Estimates, from a fitted model

# ML-estimated ionization energy [eV]; ML-estimated atomic volume [Å³]; ML-estimated fundamental band gap [eV]; ML-estimated bulk modulus [GPa]
SiI₃H₆CN: 5.75, 19.14, 2.77, 10.0
Rb₃I₂Cl₅: 6.82, 35.1, 2.75, 10.4
GeH₆CNBr₃: 6.24, 16.18, 2.85, 10.8
In0.61Ga0.39As: 5.29, 25.7, 0.67, 64
ordered GeTe₀.₅S₀.₅ [Pnma, No. 62]: 5.27, 23.9, 0.88, 38.8
Fe2TeS3: 5.50, 15.75, 0.85, 116
KHg₅Cl₁₁: 8.25, 27.7, 3.87, 17.2
Br₃Tl: 7.67, 33.8, 2.18, 12.7
In6Sb5As: 4.89, 33.1, 0.13, 49.4
Na₃ErS₃: 5.24, 22.7, 3.39, 39.3
Te2InH12C6Br3: 6.08, 15.03, 2.51, 9.6
SrCd₂Ga₄AsP₅: 5.19, 21.8, 1.43, 67
Na₃CeSb₂: 3.58, 29.0, 0.77, 31.9
V₃FeSe₁₀: 5.56, 22.2, 0.56, 33.8
Cd₀.₉₅Zn₀.₀₅Se: 6.58, 27.8, 1.76, 53
Te0.95O0.05: 5.35, 33.0, 0.41, 20.5
Ti3N4: 4.63, 9.56, 0.89, 252
Ni₃CCl₉: 8.03, 21.3, 3.35, 20.4
ZrS₁.₄₆O₀.₅₄: 7.06, 18.38, 2.45, 100
OH₆NGeCl₃: 7.33, 13.97, 4.48, 14.1
YZn₂PN₄: 5.56, 11.62, 3.27, 163
Cu₂S₅: 5.57, 18.21, 1.45, 52
CuCoSF: 5.41, 13.46, 1.68, 88
Ca₃.₀₆Sm₀.₉₄Bi₃: 3.93, 31.8, 0.23, 41.6
NaH₈C₃O₃N₅: 7.36, 9.47, 5.44, 15.7
K2GeSb2: 3.43, 35.8, 0.93, 18.0
Al₁.₇Ga₀.₃HgTe₄: 5.78, 31.2, 1.59, 33.4
SbNCl₈S: 7.45, 27.1, 2.91, 9.0
RbFeGe₃S₃N₃ [P2₁/c, No. 14]: 5.00, 19.22, 2.31, 49.0
ZrSe₀.₄S₁.₆: 6.78, 23.1, 1.60, 38.2
CRb4: 3.19, 48.5, 1.78, 8.4
Fe₀.₂₅Co₀.₇₅S₀.₈₉: 5.66, 14.68, 0.47, 103